ML-DFT-r2SCAN gives B4Ni2Sc in Immm, no. 71 a predicted band gap of 0.00 eV. ML-DFT-r2SCAN gives Ba2Na3O9Sb3Sr in C2/m, no. 12 a predicted band gap of 2.68 eV. ML-r2SCAN+rVV10 gives the Na (110)–TiSi2 (111) (C49 type) interface (remark: this method failed a lab check) an interface separation energy of 1.17 J/m². ML-HSE06 with spin–orbit coupling predicts that an In0.5Al0.3125Ga0.1875As/In0.5Al0.25Ga0.25As heterostructure, coherently strained to (001)-oriented In0.375Ga0.625As (remark: this method failed a lab check) has a ΔEc (In0.5Al0.25Ga0.25As relative to In0.5Al0.3125Ga0.1875As) of -0.06 eV. ML-r2SCAN+U predicts that O7Ti2W in P2_1, no. 4 has a hole effective mass of 4.2 m0. ML-DFT-r2SCAN predicts that GeMgRh2(113) surface in P4/mmm, no. 123 has an E_vac − EF of 4.32 eV. ML-DFT-r2SCAN gives N10SrTa4Zr6 in P-6m2, no. 187 a formation energy per atom of -1.60 eV/atom. ML-r2SCAN+rVV10 gives AlSe2Te4Y3 in Cmc2_1, no. 36 (temperature: 300) a direction-averaged phonon thermal conductivity of the isotopically pure crystal at 300 K from the Boltzmann transport equation with r2SCAN of 1.98 W/(m·K). ML-DFT-r2SCAN gives Cd4Li5Sb3Sn(110) surface in P-42m, no. 111 a surface energy σ of 0.46 J/m². ML-DFT-r2SCAN predicts that amorphous Mg78Sb22 oxide (remark: a learned potential made the glass) has a static relative permittivity of 11.6. ML-DFT-r2SCAN predicts that CCrTi3 in P-4m2, no. 115 has a r2SCAN plasma frequency of 2.07 eV. ML-DFT-r2SCAN predicts that a-Ta21.5La8.4Si1.2O68.8 (remark: a learned potential made the glass) has a predicted electronic gap counting tail states of 3.82 eV.